Approximate values from a learned model for known or invented materials (not calculations)

Within ML-r²SCAN+U, NbCoCa2O6 [Fm-3m] is found to have a Fröhlich α (electrons) of 1.81. Within ML-DFT-r2SCAN, AcBa2RbF8 [R3m] is found to have a magnetization M of 0.000 Bohr magnetons per atom.